Estimated by a model fitted to DFT

{"formula": "HfO2", "sg": "Pca21", "case": "As on O's site next to interstitial vanadium (V, which isn't a vacancy)", "xc": "ML-HSE", "binding energy for Fermi level at the conduction band minimum (> 0 is attractive) [eV]": 0.2}
{"formula": "HZO", "sg": "Pc", "case": "pair made of substitutional N on the O site and substitutional B on the Zr site, ordered alloy", "xc": "ML-estimated HSE", "binding energy for Fermi level at the host's own trapped hole's level (> 0 is attractive) [eV]": 3.92}
{"formula": "cuprite (cuprous oxide)", "case": "pair made of a Cu-site vacancy and substitutional As on the O site", "xc": "estimated HSE", "binding energy for (As_O–V_Cu) (q = +2) from As_O (q = +1) + V_Cu (q = 0) + h⁺ (> 0 is attractive) [eV]": 3.03}
{"formula": "diamond cubic silicon", "case": "pair made of an interstitial Li atom and As on a lattice site", "xc": "ML-estimated HSE", "binding energy for (As_Si–Li_i) (q = 0) from As_Si (q = +1) + Li_i (q = +1) + 2 e⁻ (> 0 is attractive) [eV]": 0.04}
{"formula": "monoclinic zirconia", "case": "pair made of a Zr interstitial and an interstitial Fe atom", "xc": "ML-HSE", "binding energy for (Fe_i–Zr_i) (q = +3) from Fe_i (q = +1) + Zr_i (q = +2) (> 0 is attractive) [eV]": 0.19}
{"formula": "diamond-cubic Ge", "sg": "Fd-3m", "case": "Lu on Ge's site next to interstitial Co", "xc": "estimated HSE", "binding energy for Fermi level at the conduction band minimum (> 0 is attractive) [eV]": 0.58}
{"formula": "cubic diamond (carbon)", "case": "pair made of N on a lattice site and I on a lattice site", "xc": "surrogate HSE", "binding energy for neutral pair from neutral constituents (> 0 is attractive) [eV]": 3.56}
{"formula": "4H-silicon carbide", "sg": "P63mc", "case": "pair made of an interstitial Ni atom and substitutional F on the C site", "xc": "surrogate HSE", "binding energy for (F_C–Ni_i) (q = +3) from F_C (q = +3) + Ni_i (q = 0) (> 0 is attractive) [eV]": 0.78}
{"formula": "zircon-type ZrSiO4", "case": "pair made of an interstitial Cr atom and substitutional Mg on the Si site", "xc": "surrogate HSE", "binding energy for (Mg_Si–Cr_i) (q = 0) from Mg_Si (q = -2) + Cr_i (q = +2) (> 0 is attractive) [eV]": 2.38}
{"formula": "alpha-gallium nitride", "case": "pair made of a N-site vacancy and substitutional Y on the Ga site", "xc": "ML-HSE", "binding energy for (Y_Ga–V_N) (q = 0) from Y_Ga (q = 0) + V_N (q = 0) (> 0 is attractive) [eV]": 0.85}
{"formula": "β-Ga2O3", "sg": "C2/m", "case": "Ge on Ga's site next to interstitial Ga", "xc": "surrogate HSE", "binding energy for (Ge_Ga–Ga_i) (q = +2) from Ge_Ga (q = +1) + Ga_i (q = +1) (> 0 is attractive) [eV]": -0.15}
{"formula": "rutile tin dioxide", "sg": "P42/mnm", "case": "pair made of substitutional Ti on the Sn site and substitutional Li on the Sn site", "xc": "ML-predicted HSE", "binding energy for neutral pair from neutral constituents (> 0 is attractive) [eV]": 0.89}
{"formula": "zinc-blende AlAs", "sg": "F-43m", "case": "Ca on Al's site next to Sb on Al's site", "xc": "ML-estimated HSE", "binding energy for (Ca_Al–Sb_Al) (q = +1) from Ca_Al (q = -1) + Sb_Al (q = +2) (> 0 is attractive) [eV]": 0.73}
{"formula": "bixbyite indium oxide", "case": "pair made of substitutional W on the In site and substitutional C on the In site", "xc": "estimated HSE", "binding energy for neutral pair from neutral constituents (> 0 is attractive) [eV]": 0.89}
{"formula": "rock-salt magnesium oxide", "case": "pair made of substitutional Na on the Mg site and substitutional Hf on the Mg site", "xc": "surrogate HSE", "binding energy for neutral pair from neutral constituents (> 0 is attractive) [eV]": 6.04}
{"formula": "h-BN", "sg": "P63/mmc", "case": "Li on B's site next to Si on B's site", "xc": "estimated HSE", "binding energy for (Li_B–Si_B) (q = -1) from Li_B (q = -2) + Si_B (q = +1) (> 0 is attractive) [eV]": 2.39}
{"formula": "2H-MoS2", "sg": "P63/mmc", "case": "Nb on Mo's site next to Ta on Mo's site", "xc": "estimated HSE", "binding energy for (Nb_Mo–Ta_Mo) (q = -1) from Nb_Mo (q = -1) + Ta_Mo (q = -1) + h⁺ (> 0 is attractive) [eV]": -0.22}
{"formula": "tungstenite (tungsten disulfide)", "sg": "P63/mmc", "case": "pair made of substitutional O on the S site and substitutional Be on the W site", "xc": "ML-HSE", "binding energy for (Be_W–O_S) (q = -1) from Be_W (q = -1) + O_S (q = 0) (> 0 is attractive) [eV]": 0.32}
{"formula": "α-Al2O3", "sg": "R-3c", "case": "As on O's site next to interstitial Ni", "xc": "ML-predicted HSE", "binding energy for Fermi level at the valence band maximum (> 0 is attractive) [eV]": -3.21}
{"formula": "zinc-blende gallium arsenide", "case": "pair made of an interstitial vanadium atom and an interstitial N atom", "xc": "surrogate HSE", "binding energy for (N_i–vanadium_i) (q = +2) from N_i (q = 0) + vanadium_i (q = +2) (> 0 is attractive) [eV]": 0.94}
{"formula": "alpha-quartz SiO2", "sg": "P3221", "case": "As on Si's site next to interstitial C", "xc": "surrogate HSE", "binding energy for (As_Si–C_i) (q = +1) from As_Si (q = +1) + C_i (q = 0) (> 0 is attractive) [eV]": 1.86}
{"formula": "β-silicon nitride", "sg": "P63/m", "case": "pair made of an interstitial Be atom and substitutional Ba on the Si site", "xc": "ML-predicted HSE", "binding energy for neutral pair from neutral constituents (> 0 is attractive) [eV]": 6.63}
{"formula": "cubic ceria", "case": "pair made of an interstitial Fe atom and substitutional B on the Ce site", "xc": "surrogate HSE", "binding energy for (B_Ce–Fe_i) (q = -1) from B_Ce (q = -1) + Fe_i (q = 0) (> 0 is attractive) [eV]": 1.71}
{"formula": "wurtzite AlN", "sg": "P63mc", "case": "Mn on Al's site next to Zn on Al's site", "xc": "estimated HSE", "binding energy for Fermi level at the conduction band minimum (> 0 is attractive) [eV]": -0.53}